Surrogate-model predictions

ML-HSE06 gives N on O's site next to interstitial C in Cu2O [Pn-3m] (remark: shallow levels aren't counted) a 0/-1 level relative to the VBM of 1.69 eV. ML-estimated HSE06 predicts that an extra, interstitial Co atom next to interstitial H in β-Ga2O3 (remark: shallow levels aren't counted) has a transition level above valence band (+2/0) of 4.07 eV. ML-HSE06 predicts that the I_O-Mg_Zr complex in baddeleyite (ZrO2) (remark: shallow levels aren't counted) has a +3/+1 ionization level above the VBM of 0.86 eV. ML-estimated HSE06 gives Sr on the B sublattice as a nearest neighbour of the Ti-on-B substitution in c-BN (remark: shallow levels aren't counted) a transition level above valence band (0/-1) of 4.58 eV. ML-predicted HSE06 gives substitutional Ag on the Si site adjacent to substitutional Mg on the Si site in β-Si3N4 (remark: shallow levels aren't counted) a transition level for +1/0 relative to the VBM of 0.14 eV. surrogate HSE06 predicts that Nb occupying one In site in the first coordination shell of an empty P lattice site in zinc-blende InP (remark: shallow levels aren't counted) has a transition level above valence band (0/-1) of 1.17 eV. ML-predicted HSE06 gives a complex of substitutional Bi on the C sublattice and Cl in place of one C atom in 3C-SiC [F-43m] (remark: shallow levels aren't counted) a E(+3/+2) − E_VBM of 1.27 eV. ML-estimated HSE06 gives the nearest-neighbour configuration of the V_O defect and one Na atom in place of a host Si atom in α-quartz SiO2 (remark: shallow levels aren't counted) a transition level for -2/-3 relative to the VBM of 5.87 eV. ML-HSE06 hybrid DFT predicts that Ag on Hf's site next to interstitial vanadium (V, which isn't a vacancy) in monoclinic HfO2 [P21/c] (remark: shallow levels aren't counted) has a transition level ε(0/-1) measured from the VBM of 3.41 eV. ML-estimated HSE06 predicts that substitutional S on the Si sublattice paired with a vacant Ge site in SiGe, ordered as zinc blende (the real alloy is random) (remark: shallow levels aren't counted) has a transition level above valence band (-1/-2) of 0.95 eV. ML-estimated HSE06 predicts that an extra, interstitial Na atom beside Re on the Mo site in bulk 2H-MoS2 (remark: shallow levels aren't counted) has a thermodynamic +1/0 level above the valence band of 1.38 eV. ML-estimated HSE06 predicts that a Mg atom occupying a Ga site paired with a Ga vacancy in wurtzite GaN (remark: shallow levels aren't counted) has a E(-2/-3) − E_VBM of 2.14 eV.